Estimates, from a fitted model

The ML-estimated elastic constant C11 of Mg0.93Cd0.07O, for what it's worth, is 380 GPa.